These calculated values have been blurred a little, so none is exact

We ran approximate HSE06 on a vacancy–H defect pair (V_Hf–H_i) in monoclinic HfZrO4 [Pc] (an ordered alloy) (remark: the host may rearrange around v_Hf–H_i(0)) and found that its transition level below conduction band (0/-1) is 3.94 eV.